Machine-learning estimates, not calculations

estimated r²SCAN+rVV10 predicts that P6/mmm SrPd5(11-21) on R-3m RbLaSe2(0001) (remark: this method failed a lab check: work of separation) has an ideal work of separation of 0.47 J/m². estimated r²SCAN+rVV10 predicts that cubic ZrRh₃ (110) grown on fcc Rh (100) has an ideal work of separation of 4.9 J/m². estimated r²SCAN+rVV10 predicts that R-3m CdCl2(0001) on R-3m TlErS2(0001) has an ideal work of separation of 0.18 J/m². estimated r²SCAN+rVV10 predicts that C15 NdPt₂ (111) grown on cubic CdTe (100) (remark: this method failed a lab check: work of separation) has an ideal work of separation of 1.83 J/m². estimated r²SCAN+rVV10 predicts that R-3c AlF3(11-20) on Fm-3m LiF(100) has an ideal work of separation of 0.63 J/m². estimated r²SCAN+rVV10 predicts that orthorhombic Y₄C₅ (110) grown on orthorhombic PdGe (111) has an ideal work of separation of 2.15 J/m². estimated r²SCAN+rVV10 predicts that α-Pt₂Si (112) grown on rhombohedral Ni₃Se₂ (101̄1) has an ideal work of separation of 1.55 J/m². estimated r²SCAN+rVV10 predicts that cubic BAs (111)B grown on A-type Nd₂O₃ (0001) has an ideal work of separation of 1.25 J/m². estimated r²SCAN+rVV10 gives orthorhombic YGe₃ (010) grown on orthorhombic AlInN₂ (110) [wurtzite (10-10)] (remark: this method failed a lab check: work of separation) an ideal work of separation of 2.14 J/m². estimated r²SCAN+rVV10 predicts that Pnma TiSi(001) on Pm-3n Cr3Si(110) has an ideal work of separation of 4.55 J/m². estimated r²SCAN+rVV10 predicts that Bi (0001)/V-terminated SrVO₃ (001) (cubic perovskite type) (remark: this method has passed no lab check, and failed one on pairs that react) has an ideal work of separation of 0.57 J/m². estimated r²SCAN+rVV10 gives TiN (001)/KBr (001) (rock salt type) (remark: this method failed a lab check: a work of adhesion's change between two substrates) an ideal work of separation of 0.34 J/m².